# Output of a DFT surrogate for real and hypothetical materials (not first-principles results)

| compound | functional | remark | ρ [g cm⁻³] |
|---|---|---|---|
| a-Cu0.75Zn0.25 | ML-r²SCAN | a learned potential made the glass | 8.35 |
| amorphous Al73Hf27 oxynitride with 12% N | ML-r2SCAN+rVV10 | a learned potential made the glass | 5.34 |
| non-crystalline Hf0.55Si0.35Al0.1O1.65N0.2 | ML-r2SCAN+rVV10 | a learned potential made the glass | 6.54 |
| non-crystalline HfO2-Y2O3-ZrO2 (35.5 mol% ZrO2 and 18.3 mol% Y2O3, balance HfO2) | ML-r2SCAN+rVV10 | a learned potential made the glass | 6.99 |
| non-crystalline ZnO-P2O5-GeO2 (25.5 mol% GeO2 and 21.2 mol% P2O5, balance ZnO) | ML-r2SCAN+rVV10 | a learned potential made the glass | 3.93 |
| a-Ca67Zr14Ti11Ni8 | ML-r²SCAN | a learned potential made the glass | 2.32 |
| a-Co50La24Fe13Mg13 | ML-r²SCAN | a learned potential made the glass | 6.60 |
| amorphous Ga47Sb12Te41 | ML-r2SCAN+rVV10 | a learned potential made the glass | 5.51 |
| non-crystalline Al2O3-TiO2-SiO2-P2O5 (35.1 mol% SiO2, 23.4 mol% Al2O3 and 6.5 mol% P2O5, balance TiO2) | ML-r2SCAN+rVV10 | a learned potential made the glass | 2.88 |
| non-crystalline Y0.85La0.15O1.5 | ML-r2SCAN+rVV10 | a learned potential made the glass | 5.26 |
| non-crystalline In2O3-SiO2-SnO2-ZnO (26.7 mol% SnO2, 21.2 mol% In2O3 and 12.1 mol% ZnO, balance SiO2) | ML-r2SCAN+rVV10 | a learned potential made the glass | 5.18 |
| non-crystalline Ta2O5-CaO (35.1 mol% Ta2O5, balance CaO) | ML-r2SCAN+rVV10 | a learned potential made the glass | 6.05 |
| non-crystalline S72As21Ag7 | ML-r2SCAN+rVV10 | a learned potential made the glass | 3.08 |
| non-crystalline Te67Sb12As12S9 | ML-r2SCAN+rVV10 | a learned potential made the glass | 5.49 |
| non-crystalline Nb2O5-PbO (34.2 mol% Nb2O5, balance PbO) | ML-r2SCAN+rVV10 | a learned potential made the glass | 6.39 |
| non-crystalline S32Se30Ge23Sb15 | ML-r2SCAN+rVV10 | a learned potential made the glass | 3.97 |
| a-Ni54W27Zr19 | ML-r²SCAN | a learned potential made the glass | 11.62 |
| non-crystalline SiO2-TiO2-MgO (22 mol% TiO2 and 6 mol% MgO, balance SiO2) | ML-r2SCAN+rVV10 | a learned potential made the glass | 2.50 |
| a-Fe47Co20B17Si16 | ML-r²SCAN | a learned potential made the glass | 7.05 |
| non-crystalline Se38Sb32As23Si7 | ML-r2SCAN+rVV10 | a learned potential made the glass | 4.95 |
| non-crystalline Al2O3-ZnO-BaO-B2O3 (17.1 mol% ZnO, 12 mol% BaO and 5.1 mol% B2O3, balance Al2O3) | ML-r2SCAN+rVV10 | a learned potential made the glass | 3.48 |
| non-crystalline Te48Ge30S22 | ML-r2SCAN+rVV10 | a learned potential made the glass | 4.69 |
| non-crystalline Si0.84Hf0.11Zr0.05O1.29N0.48 | ML-r2SCAN+rVV10 | a learned potential made the glass | 3.38 |
| non-crystalline In2O3-GeO2 (48.1 mol% In2O3, balance GeO2) | ML-r2SCAN+rVV10 | a learned potential made the glass | 6.07 |